Estimates from a network trained on simulations for real and hypothetical materials:

Li4InO4 (space group Cmcm, no. 63) by ML-r²SCAN+U shifted to the HSE06 gap => direct absorption coefficient at 589 nm 0.6 per μm
In2HfF6 (space group Fmmm) by ML-r²SCAN+rVV10 shifted to the HSE06 gap => direct absorption coefficient at 589 nm 0.0 per μm
H3PS4 (space group I-43m, no. 217) by ML-r²SCAN shifted to the HSE06 gap => direct absorption coefficient at 589 nm 0.0 per μm
Na3Ba2PaTe6 (space group P1, no. 1) by ML-r²SCAN+rVV10 shifted to the HSE06 gap => direct absorption coefficient at 589 nm 1.0 per μm
AgTe(SeO4)2 (space group C2/m, no. 12) by ML-r²SCAN+U shifted to the HSE06 gap => direct absorption coefficient at 589 nm 1.4 per μm
La2Zr2O5Po2 (space group I4/mmm, no. 139) by ML-r²SCAN shifted to the HSE06 gap + spin-orbit coupling => direct absorption coefficient at 589 nm 4.4 per μm
RbHgF4 (space group C2/c, no. 15) by ML-r²SCAN shifted to the HSE06 gap => direct absorption coefficient at 589 nm 0.0 per μm
C6Cl10Ag2I2N2O2 (space group P-1) by ML-r²SCAN+rVV10 shifted to the HSE06 gap => direct absorption coefficient at 589 nm 0.0 per μm
Rb2InUF6 (space group Fm-3m) by ML-r²SCAN+U shifted to the HSE06 gap => direct absorption coefficient at 589 nm 0.1 per μm
Ba2VMo2SeS6 (space group P-1) by ML-r²SCAN+rVV10 shifted to the HSE06 gap => direct absorption coefficient at 589 nm 12.8 per μm
Zr3O3N2 (space group Cm, no. 8) by ML-r²SCAN shifted to the HSE06 gap => direct absorption coefficient at 589 nm 0.0 per μm
BaAg2SiSe2S2 (space group Pc, no. 7) by ML-r²SCAN+rVV10 shifted to the HSE06 gap => direct absorption coefficient at 589 nm 0.0 per μm